# Values estimated by a neural network for known or invented materials (not simulated directly)

- orthorhombic intermetallic Sc5Rh2 (No. 72): ML-DFT-r2SCAN intraband plasma frequency 1.98 eV
- tetragonal strontium niobium cobalt oxide Sr3Nb21Co14O9 (No. 129): ML-DFT-r2SCAN intraband plasma frequency 2.04 eV
- monoclinic intermetallic Zr2AgIn2 (No. 12): ML-DFT-r2SCAN intraband plasma frequency 2.84 eV
- orthorhombic intermetallic ZrCuSnGa (No. 47): ML-DFT-r2SCAN intraband plasma frequency 5.55 eV
- ZnIn8IrRhAu (P4/mmm): ML-DFT-r2SCAN intraband plasma frequency 5.79 eV
- La2Rh2Pd4B (P4/mmm): ML-DFT-r2SCAN intraband plasma frequency 3.48 eV
- cubic barium ruthenium germanide BaRu4Ge12 (No. 204): ML-r2SCAN, from the Fermi surface average plasma frequency 2.47 eV
- KMo4O8 (I4/m): ML-r2SCAN+U intraband plasma frequency 1.09 eV